Estimates for ideal, clean interfaces

crystal & theory & remark & ideal work of separation [J m⁻²] \\
\hline
TaN (11$\bar{2}$0) [P$\bar{6}$m2] with an α-Pt$_2$Si (100) overlayer & ML-estimated r2SCAN+rVV10 & - & 3.2 \\
cubic AlAs (100) with a hexagonal NiSb (10$\bar{1}$1) overlayer & ML-estimated r2SCAN+rVV10 & this method failed a lab check: work of separation & 1.9 \\
Y$_2$Si$_2$O$_7$ (110) covered by Al (001) & ML-estimated r2SCAN+rVV10 & this method failed a lab check: a work of adhesion's change between two substrates & 0.9 \\